Estimated by a model fitted to DFT

[ML-r2SCAN+rVV10] orthorhombic W2C(010) on perovskite Ti3AlC(110): work of separation = 5.12 J/m²
[ML-r2SCAN+rVV10] cubic Ca3SnO(110) on tetragonal GeO2(110): work of separation = 1.34 J/m²
[ML-r2SCAN+rVV10] Cd(0001) on Li3PO4(010) (lithiophosphate structure) (remark: this method failed a lab check: a work of adhesion's change between two substrates): work of separation = 0.37 J/m²
[ML-r2SCAN+rVV10] Pnma YCuS2(100) on Fd-3m Si(100): work of separation = 1.22 J/m²
[ML-r2SCAN+rVV10] hexagonal La(0001) on hexagonal LiO(0001) (remark: this method failed a lab check: work of separation): work of separation = 9.1 J/m²
[ML-r2SCAN+rVV10] I4/mmm Ba2ZnN2(001) on P63mc AlN(10-10): work of separation = 1.66 J/m²
[ML-r2SCAN+rVV10] hexagonal ZrB2(0001) on C15 MgCu2(111): work of separation = 3.84 J/m²
[ML-r2SCAN+rVV10] Al(001) in contact with LaInO3(100) (orthorhombic perovskite type) (remark: this method failed a lab check: a work of adhesion's change between two substrates): work of separation = 1.87 J/m²
[ML-r2SCAN+rVV10] rhombohedral Ni3S2(10-11) on cubic LaRh2(111): work of separation = 2.33 J/m²
[ML-r2SCAN+rVV10] tetragonal NbPd3(112) on cubic TiRu(111): work of separation = 4.05 J/m²
[ML-r2SCAN+rVV10] Pnma NiGe(101) on Pm-3m NiAl(111): work of separation = 3.37 J/m²
[ML-r2SCAN+rVV10] RuAl(110) in contact with BaO(110) (rock salt type) (remark: this method failed a lab check: a work of adhesion's change between two substrates): work of separation = 1.25 J/m²
[ML-r2SCAN+rVV10] monoclinic TaAs2(20-1) on tetragonal TiSb2(101): work of separation = 1.77 J/m²
[ML-r2SCAN+rVV10] hexagonal Hf(10-11) on tetragonal CuAlS2(101) (remark: this method failed a lab check: work of separation): work of separation = 2.31 J/m²
[ML-r2SCAN+rVV10] hexagonal Zn(0001) on orthorhombic Pd7Se4(010): work of separation = 2.19 J/m²
[ML-r2SCAN+rVV10] orthorhombic Ag2SO4(011) on cubic NaBr(110): work of separation = 0.94 J/m²